Every entry in this file is a machine-learned estimate of what the listed functional would return, not a calculated or measured result. Some random noise has been added.

Entry for the Cu interstitial added to a cluster of four Sn substituted next to a vacancy in Ge (remark: all defects neutral): ML-estimated HSE06 interstitial-to-cluster binding energy = 1.5 eV.
Entry for the Sr_Ge substitutional defect and S at an interstitial site in adjacent positions in the SiGe lattice: ML-estimated HSE06 binding energy (drop in energy from two distant neutral defects to one neutral pair) = 2.3 eV.
Modelling a vacancy with four Sn on neighbouring lattice sites in germanium after capturing interstitial Pt with ML-estimated HSE06, one finds that the interstitial detachment energy (cost of moving the added interstitial far from the cluster, all species neutral) is 2.1 eV.
The table lists the ML-estimated HSE06 pairing energy (isolated neutral defects minus neutral pair, positive if bound) for a pair of adjacent defects in Ge comprising an interstitial Cr atom and Au occupying one Ge site as 1.6 eV.
Turning to substitutional Sc on the Ge site next to an extra Zn atom between lattice sites in SiGe, ordered as zinc blende (the real alloy is random), the ML-estimated HSE06 binding energy (cost of moving the two defects far apart, all species neutral) amounts to 3.57 eV.
The entry for the Al-on-Si substitution adjacent to the Ni-on-Ge substitution in SiGe (F-43m) records the ML-estimated HSE06 binding energy (drop in energy from two distant neutral defects to one neutral pair) as 0.3 eV.
The ML-estimated HSE06 pair binding energy for silicon with the N interstitial sitting right next to a substitutional Sr atom (remark: all defects neutral) is about 2.45 eV.
The ML-estimated HSE06 data give the total binding energy for the B3SnV complex in Si (Fd-3m) (remark: all defects neutral) as 2.75 eV.
In the ML-estimated HSE06 description of substitutional Al on the Ge site in the first coordination shell of Se occupying one Si site in SiGe (F-43m), the neutral complex binding energy is 1.9 eV.
When an extra Zn atom between lattice sites held at a vacancy decorated with three As on adjacent substitutional sites in Ge is treated with ML-estimated HSE06, the incremental binding energy (separate cluster and interstitial minus the combined complex, all neutral) is about 3.7 eV.
For the 1NN complex of interstitial C with Ni on the Si sublattice in Si (Fd-3m) (remark: all defects neutral), ML-estimated HSE06 gives the defect-defect binding energy as 2.7 eV.
We report the ML-estimated HSE06 complex binding energy (sum of the two neutral formation energies minus that of the neutral pair) for the Cu_i defect and a single Zn interstitial in adjacent positions in the SiGe lattice as about 0.53 eV.
According to ML-estimated HSE06, the attachment energy (one extra neutral interstitial joining a neutral cluster, positive if bound) for the defect in germanium made by adding an interstitial Zn atom to the In3V cluster equals 2.2 eV.
The ML-estimated HSE06 functional places the pair binding energy (neutral charge states, negative if unbound) for Ba at a site normally held by Ge immediately neighbouring the vanadium-on-Ge substitution in SiGe at 2.1 eV.
ML-estimated HSE06 puts the pair binding strength (energy by which the neutral pair lies below its separate neutral constituents) for the nearest-neighbour configuration of La substituting for Si and an interstitial Cr atom in SiGe at 1.9 eV.
Next is the B_i defect next to one Sb atom in place of a host Si atom in SiGe, ordered as zinc blende (the real alloy is random), where ML-estimated HSE06 puts the binding energy (drop in energy from two distant neutral defects to one neutral pair) at 0.6 eV.
The entry for the 1NN complex of interstitial Pt with the Bi-on-Si substitution in SiGe (F-43m) records the ML-estimated HSE06 pairing energy (isolated neutral defects minus neutral pair, positive if bound) as about 0.58 eV.
For a system consisting of a pair of adjacent defects in SiGe, ordered as zinc blende (the real alloy is random) comprising one Mg atom in place of a host Ge atom and the As-on-Ge substitution (remark: all defects neutral), the ML-estimated HSE06 defect-defect binding energy is about 1.8 eV.
